# Output of a DFT surrogate for real and hypothetical materials

Q: What does ML-PBEsol+U give for Sn7SiO16 (R-3)?
A: The static dielectric constant κ is 13.9.

Task: estimate the ML-DFT-r2SCAN result for BiSi on a-HfSiO4 (remark: a learned potential made the glass).
Answer: unrelaxed work of separation 0.33 J m-2

Task: estimate the ML-r2SCAN+rVV10 with HSE06 band edges result for In2Ge2O7(010) deposited on BiGaO3(001).
Answer: valence band offset (In2Ge2O7 relative to BiGaO3) -1.56 eV

Task: estimate the ML-DFT-r2SCAN result for PbAlO4B (P1).
Answer: static dielectric constant κ 10.8

Q: What does ML-HSE06 + SOC give for a Zn0.25Cd0.75S0.5Te0.5/In0.5625Al0.4375As0.5625P0.4375 heterostructure (substrate: InP(001)) (remark: this method failed a lab check)?
A: The conduction band offset (In0.5625Al0.4375As0.5625P0.4375 relative to Zn0.25Cd0.75S0.5Te0.5) is 0.28 eV.

Q: What does ML-r2SCAN+rVV10 give for Ga17O21N3 (Cm)?
A: The electron band mass is 0.271 m_0.

Q: What does ML-DFT-HSE06 give for Mg6CuSr (R-3m)?
A: The estimated energy gap is 0.00 eV.

Task: estimate the ML-DFT-r2SCAN result for amorphous SiO2/HfO2 with an oxide layer of 75% Rb and 25% Ra (remark: a learned potential made the glass; this method failed a lab check; the HfO2 is largely crystalline).
Answer: V_th shift -2.038 V

Task: estimate the ML-r2SCAN+rVV10 result for amorphous As89W6Sn5 oxide (remark: a learned potential made the glass).
Answer: elastic modulus (E) 45.7 GPa

Task: estimate the ML-r2SCAN+rVV10 result for the (310) surface of Th3Ni3As4 (I-43d).
Answer: ionization energy 4.02 eV

Task: estimate the ML-r2SCAN+rVV10 result for non-crystalline germanium magnesium silicon oxide (Ge0.47Mg0.37Si0.16O1.63) (remark: a learned potential made the glass).
Answer: formation energy relative to the pure elements -2.33 eV/atom

Task: estimate the ML model of a dielectric-dependent hybrid + SOC result for PbHf0.25Sn0.75O3/SrTiO3 on SrTiO3(001) (remark: this method failed a lab check).
Answer: conduction band offset (SrTiO3 relative to PbHf0.25Sn0.75O3) -0.30 eV

Q: What does an ML model of a dielectric-dependent hybrid + SOC give for a β-In0.25Al0.75GaO3/β-Ga0.75Al1.25O3 heterostructure (substrate: β-Ga2O3(−201)) (remark: this method failed a lab check)?
A: The conduction band offset (β-Al1.25Ga0.75O3 relative to β-Al0.75In0.25GaO3) is 0.49 eV.

Task: estimate the ML-r2SCAN+rVV10 result for Im-3 IrSb3(110) on F-43m ZnTe(110) (remark: this method failed a lab check).
Answer: separation work 1.01 J m-2

Q: What does an ML model of a learned potential give for amorphous Si44Ni37Al11Ti8 oxide?
A: The mass per unit volume is 2.87 g/cm3.

Q: What does ML-r2SCAN+rVV10 give for a (10-10)-oriented surface of Sr2LiSbTe (P6_3/mmc)?
A: The surface energy γ is 0.67 J m-2.

Task: estimate the ML-DFT-r2SCAN result for PtSbTe (P213).
Answer: bulk modulus B_0 102 GPa

Task: estimate the ML-DFT-r2SCAN result for Cu alloyed with Mg (T = 700 K).
Answer: grain boundary segregation free energy -0.45 eV

Task: estimate the ML-DFT-r2SCAN result for Sn3AuSr2 (Cm).
Answer: bulk modulus B_0 46.6 GPa

Q: What does ML-r2SCAN+rVV10 give for a film of NiB(010) on MoO3(100) (remark: this method failed a lab check)?
A: The separation work is 0.70 J m-2.

Task: estimate the ML-r2SCAN+rVV10 with HSE06 band edges result for Pna21 ZnCl2(010) on I-4 ZnGa2S4(100), fit 2.
Answer: valence band offset (ZnCl2 relative to ZnGa2S4) -1.47 eV

Q: What does ML-HSE06 + SOC give for InAs/InP0.8125Sb0.1875 on InP(001) (remark: this method failed a lab check)?
A: The valence band offset (InAs relative to InP0.8125Sb0.1875) is 0.11 eV.

Q: What does ML-DFT-r2SCAN give for a (110)-oriented surface of Zn3GdP3O12 (Pnma)?
A: The ionization energy is 7.09 eV.

Task: estimate the ML-DFT-r2SCAN result for TaTi4CN4 (P6_3/mmc).
Answer: formation energy from the elements -1.65 eV/atom

Q: What does ML-DFT-r2SCAN give for melilite-type ZnPb2Si2O7?
A: The static dielectric constant κ is 18.0.

Q: What does ML-r2SCAN+U give for a (001)-oriented surface of Fe2LiCsP4O14 (P-1) (from the bulk band edges)?
A: The ionization energy is 7.46 eV.

Q: What does ML-r2SCAN with HSE06 band edges give for the Zn self-interstitial (Zn_i) in BaZn3V2O10H2 (R-3m) (remark: further charges may be stable)?
A: The charge-state transition level (+1/0) referenced to the VBM is 3.63 eV.

Q: What does ML-r2SCAN+rVV10 give for a film of Ag(110) on SrWO4(001) (remark: this method failed a lab check)?
A: The separation work is 0.54 J m-2.

Task: estimate the ML-r2SCAN+rVV10 result for a (001)-oriented surface of C6H7BrN2O3Pb (P2_1/c).
Answer: surface energy γ 0.21 J m-2

Task: estimate the ML-r2SCAN+rVV10 with HSE06 band edges result for NiAl(110) on YOF(0001) (rhombohedral oxyfluoride structure).
Answer: Schottky barrier height for electrons 2.77 eV

Task: estimate the ML-DFT-r2SCAN result for NiCo12 (R-3).
Answer: shear modulus of elasticity 89 GPa

Task: estimate the ML-r2SCAN+rVV10 result for GaTe monolayer contacted by Ti2CCl2.
Answer: unrelaxed work of separation W_sep 0.21 J m-2